Surrogate-model predictions

formula  symmetry  system  functional  binding energy (neutral pair from neutral constituents, positive = bound) [eV]
diamond cubic Si  No. 227  vanadium at a substitutional site complexed with Fe at a substitutional site  ML-estimated HSE06 hybrid DFT  0.65